Provenance: each value below was estimated by a machine-learned model emulating the named method, and none was calculated or measured. Some random noise has been added.

In the ML-r2SCAN description of Ba(110) on TaN-ended Ta2N(10-11) (ε-Fe2N structure) with 1.3e15 atoms/cm² of Cl where the two meet (remark: not checked against measurements), the work of separation (relaxed, with the impurity staying on whichever surface gives the lower energy) is about 0.37 J/m².
Q: What is the ML-r2SCAN work of separation (relaxed separated slabs minus the joined interface, per unit area, with the impurity on its preferred side) for TiAl-ended Ti3AlC(001) (antiperovskite structure) coated with Sr(111), with a sheet density of 5.1e14 N atoms per cm² at the boundary (remark: not checked against measurements)? A: 0.8 J/m2.
The ML-HSE06 number for the binding energy (cost of moving the two defects far apart, all species neutral) of the nearest-neighbour pair of Zr occupying one Ga site and Al on the Ga sublattice in GaN (P63mc) is 0.52 eV.
For the best-site segregation energy (interface minus semiconductor interior) of the Co interstitial at the interface of Ge(110) with an overlayer of Ni3Si (Cu3Au type) (remark: an idealized interface), ML-r2SCAN yields -2.0 eV.
Note on Ni(111) on corundum-type Ga2O3(0001) with 6.2e14 B atoms per square centimetre between them (remark: not checked against measurements): relaxed work of separation with ML-r2SCAN is about 3.3 J/m².
Question: For the Se4V complex in Si (Fd-3m) with a single Pt interstitial attached (remark: all defects neutral), what is the interstitial-to-cluster binding energy in ML-HSE06? Answer: 0.6 eV.
Going by ML-HSE06, the pair binding strength (energy by which the neutral pair lies below its separate neutral constituents) for a single B interstitial in the first coordination shell of a single Mo interstitial in AlN (P63mc) should be about 1.9 eV.
